# Values estimated by a neural network for real and hypothetical materials (not calculations)

[ML-r²SCAN+rVV10] C2GaN(10-10) surface [P63/mmc, No. 194]: workfunction = 4.47 eV
[ML-r2SCAN] scandium titanium tungsten nitride Sc6Ti6WN9 [I41/amd, No. 141], (001) facet: workfunction = 2.54 eV